According to ML-r2SCAN, intermetallic Zr$_2$MnFe$_9$ [P$\bar{3}$m1] has an RMS Fermi velocity of 2.57 ×10⁵ m/s.